TiV$_{3}$Al$_{4}$ (space group Pmmm) | ML-DFT (r2SCAN) | shear modulus: 77 GPa
Sn$_{3}$O(BO$_{3}$)F (space group Pbcm) | ML-r2SCAN+rVV10 | shear modulus: 16.9 GPa
La$_{4}$MnTe$_{7}$ (space group Cm) | ML-DFT (r2SCAN) | shear modulus: 20.4 GPa
Sm$_{5}$YN$_{4}$ (space group P2/c) | ML-DFT (r2SCAN) | shear modulus: 51 GPa
Sc$_{3}$Te$_{4}$Ge$_{2}$ (space group P3m1) | ML-DFT (r2SCAN) | shear modulus: 16.4 GPa
BaSrBe$_{4}$N$_{4}$ (space group R3) | ML-r2SCAN+rVV10 | shear modulus: 70 GPa
LaYGaSi$_{3}$ (space group Fmmm) | ML-DFT (r2SCAN) | shear modulus: 43.8 GPa
CrThNbO$_{6}$ (space group P$\bar{3}$1c) | ML-r2SCAN+U | shear modulus: 78 GPa
YMoO$_{3}$ (space group Pnma) | ML-DFT (r2SCAN) | shear modulus: 69 GPa
C$_{14}$H$_{6}$N$_{6}$S (space group P$\bar{1}$) | ML-r2SCAN+D4 | shear modulus: 5.4 GPa
MgNiO$_{2}$ (space group C2/m) | ML-r2SCAN+U | shear modulus: 119 GPa
O$_{3}$Te (space group Pm$\bar{3}$n) | ML-DFT (r2SCAN) | shear modulus: 91 GPa